Compound, Space group, Case, Theory, Remark, Result
monoclinic Tb3Sc5Co2Si5C, P2/m, (001)-oriented surface, an ML model of the study of adsorption in HSE06 (starting from r2SCAN+rVV10's structures), -, adsorption energy E_ads of O at the HSE06 level -1.98 eV
orthorhombic SrMn6AlSi3RuO18, Fdd2, -, ML-r2SCAN+U, -, bulk modulus 148 GPa
orthorhombic Li4NiSi2O7, C222_1, -, ML-r2SCAN+U, -, G-modulus 50 GPa
cubic Sn, Fm-3m, dilute Ag dopant, ML-r²SCAN, -, ΔH_sol (elemental solute reference) 0.40 eV
Au(111)/litharge-structured SnO(001) interface, -, -, ML-r2SCAN+rVV10, this method failed a lab check, work of separation 1.11 J m⁻²
a-In41As27Se32, -, -, ML-r²SCAN, a learned potential made the glass, zero-frequency dielectric constant 21.3
"Ga0.0625In0.9375As/In0.625Ga0.375As0.8125Sb0.1875 heterostructure, pseudomorphic on InP(001)", -, -, ML-HSE06 + SOC, this method failed a lab check, valence-band edge of In0.9375Ga0.0625As above that of In0.625Ga0.375As0.8125Sb0.1875 -0.16 eV
tetragonal ordered Zr0.5Ti0.5PdRhAl, P-4m2, -, ML-r²SCAN, -, bulk modulus 181 GPa
cubic ordered Ge0.125Si0.875, P-43m, boron-on-germanium substitution (B_Ge), ML-HSE06, further charges may be stable, acceptor level (0/1-) above Ev 0.03 eV
Sb(0001)/TiO2-terminated cubic perovskite-structured BaTiO3(001) interface, -, -, ML-r2SCAN+rVV10 with HSE06 band edges, -, Schottky barrier height for electrons 0.55 eV
Td-WTe2/monolayer BiOBr contact, -, -, ML-r2SCAN+rVV10 with HSE06 band edges, this method failed a lab check, Schottky barrier height for electrons -0.16 eV
Ti3Co on amorphous HfO2, -, -, ML-r²SCAN, a learned potential made the glass; this method failed a lab check, "Φm,eff 3.54 eV"